Properties predicted by machine learning for known or invented materials (not simulated directly).

When AgAuF5 (P-1, No. 2) is calculated with ML-r²SCAN, the hole mass is 2.13 m_e.
We ran ML-r2SCAN+rVV10 on Br2KO4PuRb (C2/m, No. 12) and found that its hole mass is 4.4 m_e.
When AuBa2LaO6 (Fm-3m, No. 225) is calculated with ML-r²SCAN, the hole mass is 2.84 m_e.
When AgAs2Mg2Rb (P4mm, No. 99) is calculated with ML-r2SCAN+rVV10, the hole mass is 0.54 m_e.
We ran ML-r²SCAN on SrS3O10 (P21/c) and found that its hole mass is 16.7 m_e.
When I3RuTl (Pnma, No. 62) is calculated with ML-r2SCAN+rVV10, the hole mass is 2.22 m_e.
When RbSn (I41/acd, No. 142) is calculated with ML-r²SCAN, the hole mass is 0.88 m_e.
When thallium tetrathiophosphate (P-1, No. 2) is calculated with ML-r2SCAN+rVV10, the hole mass is 1.27 m_e.
When thallium hexafluorophosphate (R-3, No. 148) is calculated with ML-r2SCAN+rVV10, the hole mass is 3.3 m_e.
When InNbO6Sr2 (Fm-3m, No. 225) is calculated with ML-r²SCAN, the hole mass is 1.85 m_e.
When Bi2CuO6Sr2 (P21/c, No. 14) is calculated with ML-r²SCAN, the hole mass is 2.79 m_e.
We ran ML-r2SCAN+U on GdMnGe2O7 (Cmme) and found that its hole mass is 4.6 m_e.
When AlC3Cl5NS2 (P-1, No. 2) is calculated with ML-r2SCAN+rVV10, the hole mass is 5.8 m_e.
When LiBiCoF6 (P-31c) is calculated with ML-r2SCAN+U, the hole mass is 12.1 m_e.
When F15SSb4Sc (Cmme, No. 67) is calculated with ML-HSE06 with spin-orbit coupling where it matters, averaged at 300 K, over all directions, the mean hole mass in HSE06 is 3.6 mₑ.
We ran ML-r2SCAN+rVV10 on In3NaS5 (Pbam, No. 55) and found that its hole mass is 1.60 m_e.
We ran ML-r²SCAN on BaNpO8P2 (R3m, No. 160) and found that its hole mass is 19.9 m_e.
We ran ML-r2SCAN+rVV10 on LiTaS2 (P63/mmc) and found that its hole mass is 0.58 m_e.
We ran ML-r²SCAN on ScAl2Cu3RuO10 (P-1) and found that its hole mass is 3.9 m_e.
We ran ML-r2SCAN+rVV10 on In5S2Sc3Te14 (Pbca, No. 61) and found that its hole mass is 0.91 m_e.
We ran ML-r2SCAN+rVV10 on Ga3Sn7Au3F40 (C2/c) and found that its hole mass is 25.5 m_e.
We ran ML-r2SCAN+rVV10 on Br2I3MgNa2NdS (R-3m, No. 166) and found that its hole mass is 1.64 m_e.
We ran ML-r2SCAN+rVV10 on I7SeTa3 (P63mc, No. 186) and found that its hole mass is 6.0 m_e.
When Ag2MoO12V2W (P-1, No. 2) is calculated with ML-r²SCAN, the hole mass is 3.8 m_e.